Estimated by a model fitted to DFT

CuAu-type InGaAs$_2$, complex formed by manganese in an interstitial position and vanadium in an interstitial position, ordered alloy | surrogate HSE06 | binding energy (neutral defects, positive means attraction): 0.62 eV
rutile TiO2, first-neighbour pair formed by the Al-on-Ti substitution and Hf occupying one Ti site | ML-predicted HSE06 | equilibrium binding energy at mid-gap: -0.05 eV
SiGe, ordered as zinc blende (the real alloy is random), first-neighbour pair formed by a single Sb atom replacing Si and Zn occupying one Si site | ML-estimated HSE06 | complex binding energy for total charge 0: 0.34 eV
θ-Al2O3, Cd_Al-V_Al complex | estimated HSE06 | binding energy associated with Cd_Al(-1) + v_Al(-3) → Cd_Al–v_Al(-4): -1.18 eV
cubic BAs [F-43m], I_As-Sn_B pair | surrogate HSE06 | binding energy of the +3 complex: -1.3 eV
zinc-blende ZnS [F-43m], complex of chlorine replacing a sulfur atom and fluorine on the sulfur site | ML-estimated HSE06 | energy gain upon Cl_S(+1) + F_S(-1) → Cl_S–F_S(0): 0.81 eV
sinoite (Si2N2O), F_N-O_N complex | ML-HSE06 | complex binding energy with E_F at the conduction band's bottom: -1.05 eV
β-Ga2O3, complex of Si on the Ga sublattice and a single Ba atom replacing Ga at nearest-neighbour separation | ML-estimated HSE06 | E_B (neutral): 3.6 eV
HfZrO4 [Pc], complex of a F atom occupying an O site and a Li_Zr substitution, an ordered alloy | ML-HSE06 | binding energy with the Fermi level at the conduction band's bottom: 0.6 eV
alpha-quartz SiO2 [P3221], complex of a Be_Si substitution and Sb replacing a Si atom | ML-HSE06 | binding energy (positive if they attract) (Be_Si(-2) + Sb_Si(-1) → Be_Si–Sb_Si(-3)): -1.04 eV
bixbyite In2O3, As_In-Li_In complex | ML-HSE06 | binding energy (positive if they attract) (As_In(+2) + Li_In(-2) → As_In–Li_In(0)): 1.88 eV
hexagonal La2O3, substitutional Te on the O sublattice next to a Na_i interstitial | estimated HSE06 | defect-pair binding energy for Te_O(+4) + Na_i(+1) → Te_O–Na_i(+5): -0.15 eV
4H-SiC, one Pd atom in place of a host C atom next to interstitial Li | surrogate HSE06 | binding energy (positive if they attract) (Pd_C(+1) + Li_i(+1) → Pd_C–Li_i(+2)): 0.2 eV
monoclinic ZrO2 [P21/c], complex of a nickel atom occupying a zirconium site and a missing oxygen atom | ML-predicted HSE06 | binding energy (positive if they attract) (Ni_Zr(0) + v_O(+2) → Ni_Zr–v_O(+2)): 0.9 eV
C [Fd-3m], complex of substitutional Mo and substitutional vanadium | ML-predicted HSE06 | binding energy (positive if they attract) (Mo_C(0) + vanadium_C(-1) → Mo_C–vanadium_C(-1)): 1.87 eV
Si-I, Pt at a site normally held by Si as a nearest neighbour of the Cu_i defect | ML-estimated HSE06 | binding energy evaluated at mid-gap: 0.58 eV